| crystal | space group | system | theory | ionization potential (IP) [eV] |
|---|---|---|---|---|
| orthorhombic magnesium gallium oxide(201) surface | #62 | from the bulk band edges | ML-r²SCAN | 7.62 |